Predictions of a model fitted to DFT for real and hypothetical materials

Sr2Ga2O5 (P-1) | ML-r2SCAN | mean sound speed 2.98 km/s
BaPt3Ga5 (C2/m) | ML-r2SCAN | mean sound speed 2.10 km/s